These calculated values have been blurred a little, so none is exact.

Entry for substitutional gallium on the hafnium site (Ga_Hf) in ordered Hf0.5Zr0.5O2 (Pc, monoclinic, ordered mixed crystal) (remark: some electrons of Ga_Hf(-3) may be the host's own; the host may rearrange around Ga_Hf(-3)): approximate HSE06 hybrid DFT (3−/1−) thermodynamic transition level above the valence band edge = about 5.04 eV.
The entry for a β-AlGaO3/β-Ga0.5Al1.5O3 heterostructure, (001) orientation, at the in-plane lattice constant of β-AlGaO3 (remark: this method failed a lab check: barrier for holes) records the approximate dielectric-dependent hybrid with spin–orbit coupling valence-band offset (β-AlGaO3 minus β-Al1.5Ga0.5O3) as about 0.4 eV.
For Al0.375Ga0.625N/In0.0625Ga0.9375N on GaN(0001), the approximate HSE06 with spin–orbit coupling conduction-band offset (In0.0625Ga0.9375N minus Al0.375Ga0.625N) is -0.6 eV.
The approximate r2SCAN+rVV10 result for the work of separation per unit area of cubic HfO2(110) deposited on tetragonal InGaP2(100) [zincblende (110)] is 0.3 J m-2.
If approximate r2SCAN+rVV10 with HSE06 band edges is used for monoclinic Ga4GeO8(20-1)/hexagonal WSe2(0001), the resulting conduction-band offset (Ga4GeO8 minus WSe2) is -1.36 eV.
The approximate HSE06 hybrid DFT data give the E_b for (C_Si–V_Si)^{0} from C_Si^{0} + V_Si^{0} (isolated defects minus complex) for C on Si's site next to a vacancy of Si in diamond cubic Si (Fd-3m) as about 0.62 eV.
If approximate r2SCAN meta-GGA is used for substitutional tantalum on the tin site complexed with hydrogen in an interstitial position (Ta_Sn–H_i) in rutile SnO2 (P42/mnm, tetragonal), the resulting E_b for (Ta_Sn–H_i)^{2+} from Ta_Sn^{1+} + H_i^{1+} (isolated defects minus complex) is about -0.30 eV.
Checked the approximate r2SCAN meta-GGA activation energy for diffusion for vacancy-mediated manganese diffusion on the platinum sublattice in Pt (Fm-3m, cubic, fcc) (remark: In r2SCAN the guest polarises the host, so that the supercell has 16 Bohr magnetons at the lowest form, and 8 at the saddle) and got 1.98 eV.
